Co0.73Ta0.27 glass
functional: ML-r2SCAN meta-GGA
remark: a learned potential made the glass; the modulus is about 15% above a fully relaxed glass's
Young modulus: 171 GPa

Ta4CO (space group P-3m1), (0001) face
functional: ML-r2SCAN meta-GGA
γ_surf: 1.50 J m⁻²